Ca2CoO2I2 (No. 139) by ML-r²SCAN+U+rVV10 → estimated band-gap energy 2.67 eV
Zn7Be7O10S4 (No. 9) by ML-r2SCAN → estimated band-gap energy 3.32 eV